Values estimated by a neural network for real and hypothetical materials (not first-principles results):

compound & method & remark & predicted Tauc gap [eV] \\
\hline
melt-quenched amorphous Sc₂O₃-WO₃-Al₂O₃ (31.2 mol% Sc₂O₃ and 13.8 mol% Al₂O₃, balance WO₃) & ML-r2SCAN with HSE06's shift & a learned potential made the glass; this method failed a lab check & 4.4 \\
amorphous Si90Ti10 oxide & ML-r2SCAN with HSE06's shift & a learned potential made the glass; this method failed a lab check & 5.2 \\